Source of all values: a machine-learned model estimating the named method's output, not calculations or measurements. Some random noise has been added.

Property: dopant segregation energy; system: Zn on a host lattice site at the interface of amorphous HfTiO4 on Si(001) (remark: an idealized interface; a learned potential made the glass); surrogate r2SCAN value: 0.0 eV.
For the dopant segregation energy (positive if the dopant prefers the semiconductor interior to every interface site) for an interface between Pd (fcc) and Ge(001) containing Si on a host lattice site (remark: an idealized interface), the surrogate r2SCAN value is -0.5 eV.
For an extra Nb atom between lattice sites at the buried interface of Ta2Ni (relaxed from COD 1524530)-covered Si(001) (remark: an idealized interface), the interface segregation energy (lowest-energy interface site minus semiconductor bulk site) expected from surrogate r2SCAN is about -2.15 eV.
The segregation energy for the O interstitial at an interface site in the ZrRh3/Si(001) stack (remark: an idealized interface), according to surrogate r2SCAN, is about 0.01 eV.
Using surrogate r2SCAN, we find that the interface segregation energy for ZrSi2 on SiGe(110) with substitutional B at the interface (remark: an idealized interface) is -1.68 eV.
Using surrogate r2SCAN, we find that the dopant segregation energy (best interface site relative to the semiconductor interior, negative if the interface is preferred) for In on the Si sublattice sitting between the Zr5Ge3 film and the Si(111) surface (remark: an idealized interface) is -0.8 eV.
Applied to S on the Si sublattice at the amorphous Ta0.7La0.3O2.2/Si(001) interface (remark: an idealized interface; a learned potential made the glass), surrogate r2SCAN gives the best-site segregation energy (interface minus semiconductor interior) as -1.22 eV.
For a system consisting of one Li atom in an interstitial position at the Si(001) face beneath a layer of Ti3Sb (remark: an idealized interface), the surrogate r2SCAN solute segregation energy (energy with the dopant at its preferred interface site less that with it in the semiconductor) is about -0.50 eV.
The predicted segregation energy for Sb substituting for Si at the SiGe(110) face beneath a layer of Ti5Ge3 (Mn5Si3 type) (remark: an idealized interface), using surrogate r2SCAN, is -0.8 eV.
When the Ti_i defect at the interface that Si(110) forms with Nb3Sn (remark: an idealized interface) is treated with surrogate r2SCAN, the minimum segregation energy (interface minus semiconductor interior, at the most favourable site) is -2.31 eV.
Applied to an extra Fe atom between lattice sites at the interface of LaSn3 (relaxed from COD 5910073) on Si(001) (remark: an idealized interface), surrogate r2SCAN gives the segregation energy (best interface site versus semiconductor bulk, negative values favour pile-up) as -2.08 eV.
Surrogate r2SCAN interfacial segregation energy (energy at the preferred interface site, taking the semiconductor interior as zero) for the Er (hcp)/Si(111) heterointerface hosting the Nb_i defect (remark: an idealized interface): about -1.14 eV.
For S on the Si sublattice at the junction of PtZn and Si(001) (remark: an idealized interface), the bulk-to-interface segregation energy at the surrogate r2SCAN level of theory is about -2.0 eV.
The surrogate r2SCAN result for the segregation energy per dopant atom of one O atom in an interstitial position at the boundary between Si(001) and a film of Zn (remark: an idealized interface) is -0.8 eV.
According to surrogate r2SCAN, the segregation energy per atom (most stable interface position minus a position inside the semiconductor) for a single Hf interstitial where ScGa meets SiGe(110) (remark: an idealized interface) equals about -2.3 eV.
In this work, the solute segregation energy (energy with the dopant at its preferred interface site less that with it in the semiconductor) for Zn at a site normally held by Si at the interface between YH2 and Si(001) (remark: an idealized interface) at the surrogate r2SCAN level is about -1.9 eV.
